Li2BeCo6Mo9C3 (space group Fd-3m) | ML-r²SCAN | B0 236 GPa
tetragonal Co₄RhAl₅ (space group P4/mmm) | ML-r²SCAN | B0 190 GPa
hexagonal NbW₂C₃ (space group P6̄2m) | ML-r²SCAN | B0 357 GPa
K3Ir4P4 (space group I4/mmm) | ML-r²SCAN+rVV10 | B0 53 GPa
orthorhombic Sc₈Al₂Co₁₀Pd₇ (space group Cmcm) | ML-r²SCAN | B0 134 GPa
monoclinic LiCu₂ScF₈ (space group C2/m) | ML-r²SCAN+U | B0 65 GPa
Sr4Si3NbO12 (space group Im-3m) | ML-r²SCAN+U | B0 203 GPa
tetragonal Y₄Nb₅ (space group I4/mmm) | ML-r²SCAN | B0 72 GPa
hexagonal VAg₂AsO₇ (space group P6₃/mmc) | ML-r²SCAN | B0 114 GPa
SiMoO4 (space group Cmmm) | ML-r²SCAN+rVV10 | B0 287 GPa
cubic Pd₆GaO₈ (space group Fm3̄m) | ML-r²SCAN | B0 162 GPa
trigonal ScHfCuAl₃ (space group P3̄m1) | ML-GGA-PBEsol | B0 116 GPa